Task: estimate the ML-r2SCAN+rVV10 result for monoclinic BaTeSe$_{4}$ [C2/c, no. 15].
Answer: energy of formation -0.75 eV per atom

Q: What does ML-r2SCAN meta-GGA give for crystalline TaOsN$_{2}$/a-HfO$_{2}$, interfacial oxygen 7 nm⁻² (remark: a learned potential made the glass; this method failed a lab check)?
A: The effective work function is 5.28 eV.

Q: What does ML-r2SCAN meta-GGA give for a monoclinic InCuSr(001) slab [P2$_{1}$/m, no. 11]?
A: The surface energy is 0.59 J/m².

Task: estimate the ML-r2SCAN, quasi-harmonic to first order result for tetragonal ScP [P4/nmm, no. 129].
Answer: mean linear thermal expansion at 300 K by r2SCAN 10.8 10⁻⁶/K

Task: estimate the ML-r2SCAN+rVV10 result for two-layer CoTe$_{2}$ (remark: this method failed a lab check).
Answer: work of separation 0.786 J/m²

Q: What does ML-r2SCAN meta-GGA give for trigonal ordered Mg$_{1.5}$Zn$_{0.5}$Au [P$\bar{3}$m1, no. 164]?
A: The plasma frequency is 7.80 eV.

Task: estimate the ML model of a dielectric-dependent hybrid with spin–orbit coupling result for CaSnO3/AgTa0.25Nb0.75O3 on Ba0.5Pb0.5Zr0.5Ge0.5O3(001) (remark: this method failed a lab check).
Answer: hole barrier from the first layer into the second -1.41 eV

Task: estimate the ML-r2SCAN+rVV10 with HSE06 band edges result for hexagonal SrAs(10$\bar{1}$0) with a tetragonal W$_{5}$Si$_{3}$(110) overlayer (remark: this method failed a lab check).
Answer: electron barrier -0.10 eV

Q: What does ML-r2SCAN meta-GGA give for monoclinic SnNi$_{16}$La$_{8}$Ge$_{7}$P$_{7}$N [Pm, no. 6]?
A: The bulk modulus is 121 GPa.

Task: estimate the ML-HSE06 hybrid DFT result for monoclinic PbC$_{2}$O$_{5}$ [Cm, no. 8] (remark: without LO-TO splitting).
Answer: top optical phonon 1623 cm⁻¹

Q: What does ML-r2SCAN+rVV10 give for amorphous Cu93Si7 oxide (remark: a learned potential made the glass)?
A: The density is 5.39 g/cm³.

Task: estimate the ML-r2SCAN meta-GGA result for the (10-11) surface of Zr5CN4 [R-3m].
Answer: surface energy 2.41 J/m²